Values estimated by a neural network for materials that may not exist (not simulated directly).

We ran ML-DFT (r2SCAN) on NaAuF4 (space group Immm) and found that its highest zone-center longitudinal optical phonon frequency is 637 cm-1.